{"formula": "GaCoSc2C", "sg": "P4/mmm, #123", "case": "(112) surface", "xc": "ML-RPBE", "adsorption energy of O by RPBE [eV]": -2.30}
{"formula": "ZrAl3", "sg": "Pm-3m", "case": "(111) surface", "xc": "ML-r²SCAN", "adsorption energy of NH3 by r2SCAN [eV]": -0.93}
{"formula": "Al8Si2P", "sg": "C2/m, #12", "case": "(40-1) surface", "xc": "ML-RPBE", "adsorption energy of CH3 by RPBE [eV]": 0.51}
{"formula": "MgNb3", "sg": "Pm-3n, #223", "case": "(100) surface", "xc": "an ML model of the study of adsorption in HSE06+D4 (starting from r2SCAN+rVV10's structures)", "adsorption energy of CO by HSE06+D4 [eV]": -3.14}
{"formula": "Ta6Te5S2", "sg": "Imma, #74", "case": "(211) surface", "xc": "ML-RPBE", "adsorption energy of H2O by RPBE [eV]": -0.54}
{"formula": "Zr3Eu5S12", "sg": "P-62m, #189", "case": "(11-20) surface", "xc": "an ML model of the study of adsorption in HSE06+D4 (starting from r2SCAN's structures)", "adsorption energy of F by HSE06+D4 [eV]": -1.14}
{"formula": "La8AlCu2Au", "sg": "P21/m", "case": "(001) surface", "xc": "ML-RPBE", "adsorption energy of N by RPBE [eV]": -2.25}
{"formula": "BaSrOsO4", "sg": "Pmma", "case": "(011) surface", "xc": "an ML model of the study of adsorption in HSE06 (starting from r2SCAN's structures)", "adsorption energy of H by HSE06 [eV]": -0.80}
{"formula": "SbSeBr", "sg": "Pnma, #62", "case": "(101) surface", "xc": "an ML model of the study of adsorption in HSE06+D4 (starting from r2SCAN+rVV10's structures)", "adsorption energy of CO by HSE06+D4 [eV]": -0.18}
{"formula": "Sn2Sc6C", "sg": "Fm-3m, #225", "case": "(331) surface", "xc": "an ML model of the study of adsorption in HSE06+D4 (starting from r2SCAN's structures)", "adsorption energy of Cl by HSE06+D4 [eV]": -3.42}
{"formula": "In7La3", "sg": "Cmmm, #65", "case": "(010) surface", "xc": "ML-RPBE", "adsorption energy of CO by RPBE [eV]": -0.72}
{"formula": "PtFe2W", "sg": "P4/mmm, #123", "case": "(210) surface", "xc": "ML-RPBE", "adsorption energy of O by RPBE [eV]": -1.22}
{"formula": "ordered Au2S2.5Se0.5", "sg": "Pmmn, #59", "case": "(100) surface", "xc": "ML-r²SCAN", "adsorption energy of NH3 by r2SCAN [eV]": -0.80}
{"formula": "SmPt3B", "sg": "P4mm", "case": "(104) surface", "xc": "an ML model of the study of adsorption in HSE06+D4 (starting from r2SCAN's structures)", "adsorption energy of C by HSE06+D4 [eV]": 2.77}
{"formula": "Sr3CaMg", "sg": "C2/m", "case": "(001) surface", "xc": "ML-r²SCAN", "adsorption energy of H by r2SCAN [eV]": -0.76}
{"formula": "AuFe12Si3", "sg": "Pm-3m, #221", "case": "(110) surface", "xc": "an ML model of the study of adsorption in HSE06 (starting from r2SCAN's structures)", "adsorption energy of O by HSE06 [eV]": -0.71}
{"formula": "Ag7Se4", "sg": "P-43m", "case": "(100) surface", "xc": "an ML model of the study of adsorption in HSE06+D4 (starting from r2SCAN's structures)", "adsorption energy of H by HSE06+D4 [eV]": -0.36}
{"formula": "NiV12Ge3", "sg": "Pmmm, #47", "case": "(112) surface", "xc": "ML-RPBE", "adsorption energy of OH by RPBE [eV]": -1.76}
{"formula": "BeThSiO5", "sg": "P21/c", "case": "(11-1) surface", "xc": "ML-RPBE", "adsorption energy of H by RPBE [eV]": 1.44}
{"formula": "Ti3ZnN", "sg": "Cmcm", "case": "(130) surface", "xc": "ML-RPBE", "adsorption energy of CO by RPBE [eV]": -2.42}
{"formula": "Pd3Ge2", "sg": "Pnma, #62", "case": "(101) surface", "xc": "ML-RPBE", "adsorption energy of S by RPBE [eV]": -0.52}
{"formula": "Cs2Sc2Nb4SiMo2N8", "sg": "Pmm2, #25", "case": "(132) surface", "xc": "an ML model of the study of adsorption in HSE06 (starting from r2SCAN's structures)", "adsorption energy of H by HSE06 [eV]": -0.82}
{"formula": "La2Pd3Si", "sg": "R-3m", "case": "(12-32) surface", "xc": "ML-RPBE", "adsorption energy of Cl by RPBE [eV]": -2.33}
{"formula": "NbMnBa2S6", "sg": "R-3m, #166", "case": "(0001) surface", "xc": "an ML model of the study of adsorption in HSE06 (starting from r2SCAN's structures)", "adsorption energy of S by HSE06 [eV]": 0.49}
{"formula": "Nb3Ag5", "sg": "P1", "case": "(011) surface", "xc": "ML-RPBE", "adsorption energy of CO by RPBE [eV]": -1.64}
{"formula": "Sr2PdAl6", "sg": "P-3m1", "case": "(10-10) surface", "xc": "ML-BEEF-vdW, on RPBE's structures", "adsorption energy of N by BEEF-vdW [eV]": -1.03}
{"formula": "TaTi4N5", "sg": "C2/m, #12", "case": "(10-1) surface", "xc": "ML-r²SCAN", "adsorption energy of H by r2SCAN [eV]": -0.29}
{"formula": "Al2TaSc", "sg": "I4/mmm, #139", "case": "(001) surface", "xc": "ML-r²SCAN", "adsorption energy of H2O by r2SCAN [eV]": -0.77}
{"formula": "ZnRhMg", "sg": "Amm2, #38", "case": "(111) surface", "xc": "ML-r²SCAN", "adsorption energy of OOH by r2SCAN [eV]": 2.35}
{"formula": "Co2HfO6", "sg": "P-31m", "case": "(2-1-11) surface", "xc": "ML-r²SCAN", "adsorption energy of H2O by r2SCAN [eV]": -1.18}
{"formula": "chalcopyrite-type BeSiP2", "case": "(110) surface", "xc": "an ML model of the study of adsorption in HSE06+D4 (starting from r2SCAN's structures)", "adsorption energy of S by HSE06+D4 [eV]": -0.44}
{"formula": "SiTiO4", "sg": "C2/c", "case": "(001) surface", "xc": "ML-r²SCAN", "adsorption energy of O by r2SCAN [eV]": 3.15}